1. Na2AlBO4 [I-4]: ML-r²SCAN electron Frohlich coupling 2.40
2. cubic germanium carbide [No. 216]: ML-r²SCAN electron Frohlich coupling 0.141
3. triclinic Nb$_{3}$La$_{11}$O$_{24}$ [No. 1]: ML-r²SCAN electron Frohlich coupling 7.1
4. Ra2SrSeO6 [Pccm]: ML-r²SCAN electron Frohlich coupling 2.46
5. Ni3Nb2O8 [Cmce]: ML-r²SCAN electron Frohlich coupling 2.56
6. orthorhombic LiRbO [No. 64]: ML-r²SCAN electron Frohlich coupling 3.05
7. cubic CaBa$_{2}$SeO$_{6}$ [No. 225]: ML-r²SCAN electron Frohlich coupling 2.19
8. orthorhombic Ba$_{3}$BPSe$_{7}$ [No. 62]: ML-r²SCAN+rVV10 and r²SCAN electron Frohlich coupling 2.54
9. BaLu2ZnO5 [Pnma]: ML-r²SCAN electron Frohlich coupling 2.45
10. Cu3TaSe3S [R3m]: ML-r²SCAN+rVV10 and r²SCAN electron Frohlich coupling 0.118
11. tetragonal W$_{4}$MoBa$_{3}$O$_{18}$ [No. 141]: ML-r²SCAN electron Frohlich coupling 7.6
12. orthorhombic C$_{2}$H$_{2}$O$_{4}$Ba [No. 19]: ML-r²SCAN+rVV10 and r²SCAN electron Frohlich coupling 11.1
13. monoclinic HLuW$_{2}$O$_{8}$ [No. 15]: ML-r²SCAN electron Frohlich coupling 4.6
14. monoclinic InFeCuO$_{4}$ [No. 8]: ML-r²SCAN+rVV10 and r²SCAN electron Frohlich coupling 2.91
15. triclinic CoCd$_{2}$La$_{2}$O$_{7}$ [No. 1]: ML-r²SCAN electron Frohlich coupling 4.7